Machine-learning estimates, not calculations

When SrNb4O6(001) (P4/mmm) deposited on In(101) (I4/mmm) is calculated with ML-estimated r2SCAN+rVV10, the work of separation is 0.9 J/m2.

We ran ML-estimated r2SCAN+rVV10 on Pd(100) (Fm-3m) deposited on ZnGa2O4(100) (Fd-3m) (remark: this method failed a lab check: work of separation) and found that its work of separation is 1.6 J/m2.

When ScB12(100) (Fm-3m) deposited on Cu(100) (Fm-3m) is calculated with ML-estimated r2SCAN+rVV10, the work of separation is 3.5 J/m2.

When Pt6Si5(001) (P21/m) deposited on NdMg2(110) (Fd-3m) is calculated with ML-estimated r2SCAN+rVV10, the work of separation is 3.3 J/m2.

When Mg2Si(111) (Fm-3m) deposited on ScN(100) (Fm-3m) is calculated with ML-estimated r2SCAN+rVV10, the work of separation is 0.8 J/m2.

We ran ML-estimated r2SCAN+rVV10 on Fd-3m Ti2C(110) on P-6m2 WC(10-10) and found that its work of separation is 4.3 J/m2.

When As2Te3(201) (C2/m) deposited on SbI3(10-11) (R-3) is calculated with ML-estimated r2SCAN+rVV10, the work of separation is 0.2 J/m2.

We ran ML-estimated r2SCAN+rVV10 on Fm-3m Li2S(110) on Fm-3m CaO(100) and found that its work of separation is 0.5 J/m2.

When Fm-3m VH2(111) on R-3 MgTiO3(0001) is calculated with ML-estimated r2SCAN+rVV10 (remark: this method failed a lab check: work of separation), the work of separation is 1.5 J/m2.

We ran ML-estimated r2SCAN+rVV10 on PtCoO2(01-12) (R-3m) deposited on Rh(111) (Fm-3m) and found that its work of separation is 2.9 J/m2.

We ran ML-estimated r2SCAN+rVV10 on Pm-3m ErMg(100) on I4/mmm Pt2Si(101) and found that its work of separation is 3.9 J/m2.

When Pm-3m YB6(110) on Fm-3m NaCl(110) is calculated with ML-estimated r2SCAN+rVV10 (remark: this method failed a lab check: work of separation), the work of separation is 1 J/m2.

When Fm-3m Rh2P(111) on I4/mcm Zr2Si(001) is calculated with ML-estimated r2SCAN+rVV10, the work of separation is 4.1 J/m2.

We ran ML-estimated r2SCAN+rVV10 on Ni2Si(001) (Pnma) deposited on HfC(100) (Fm-3m) and found that its work of separation is 2.7 J/m2.

We ran ML-estimated r2SCAN+rVV10 on Ag(100) (Fm-3m) deposited on Co2MnAl(100) (Fm-3m) and found that its work of separation is 3.2 J/m2.

When P21/c MoO2(010) on Fm-3m YSe(100) is calculated with ML-estimated r2SCAN+rVV10, the work of separation is 1.9 J/m2.

We ran ML-estimated r2SCAN+rVV10 on Im-3m Nb(100) on P4/nmm WO3(001) (remark: this method failed a lab check: work of separation) and found that its work of separation is 2.2 J/m2.

We ran ML-estimated r2SCAN+rVV10 on Pm-3m ScAl3(110) on Fm-3m KH(100) (remark: this method failed a lab check: work of separation) and found that its work of separation is 0.8 J/m2.

We ran ML-estimated r2SCAN+rVV10 on MoC(10-10) (P-6m2) deposited on Mg3NF3(100) (Pm-3m) (remark: this method failed a lab check: work of separation) and found that its work of separation is 1.4 J/m2.

We ran ML-estimated r2SCAN+rVV10 on Ta(110) (Im-3m) deposited on PbTiO3(100) (Pm-3m) (remark: this method failed a lab check: work of separation) and found that its work of separation is 3.2 J/m2.

We ran ML-estimated r2SCAN+rVV10 on InS(101) (Pnnm) deposited on ZnSiN2(100) (Pna21) and found that its work of separation is 1.5 J/m2.

When Nb2AlC(0001) (P63/mmc) deposited on Ir2Si(010) (Pnma) is calculated with ML-estimated r2SCAN+rVV10, the work of separation is 5.9 J/m2.

We ran ML-estimated r2SCAN+rVV10 on Pm-3m HoHg(110) on Fm-3m Rb2Te(110) (remark: this method failed a lab check: work of separation) and found that its work of separation is 0.7 J/m2.

When I4/mmm TiAl3(112) on Pbcn V2C(110) is calculated with ML-estimated r2SCAN+rVV10, the work of separation is 3.7 J/m2.

When LiH(100) (Fm-3m) deposited on Si(111) (Fd-3m) is calculated with ML-estimated r2SCAN+rVV10, the work of separation is 1 J/m2.

We ran ML-estimated r2SCAN+rVV10 on Ga2AsP(100) (P-4m2) [zincblende (110)] deposited on KF(100) (Fm-3m) and found that its work of separation is 0.2 J/m2.

When P4/mmm FePt(101) on Pm-3m MgAu(111) is calculated with ML-estimated r2SCAN+rVV10, the work of separation is 2.6 J/m2.

We ran ML-estimated r2SCAN+rVV10 on BaS3(100) (P-421m) deposited on PbS(100) (Fm-3m) and found that its work of separation is 0.5 J/m2.

When Co(100) (Fm-3m) deposited on Nb5Si3(100) (I4/mcm) is calculated with ML-estimated r2SCAN+rVV10, the work of separation is 4.7 J/m2.

When BeO(0001)A (P63mc) deposited on Te2O5(100) (P21) is calculated with ML-estimated r2SCAN+rVV10, the work of separation is 2.2 J/m2.

When P4/mmm NbRu(110) on P63/mmc Li3As(10-11) is calculated with ML-estimated r2SCAN+rVV10 (remark: this method failed a lab check: work of separation), the work of separation is 2 J/m2.

When Fe(110) (Im-3m) deposited on Bi2MgO6(110) (P42/mnm) is calculated with ML-estimated r2SCAN+rVV10 (remark: this method failed a lab check: work of separation), the work of separation is 4.9 J/m2.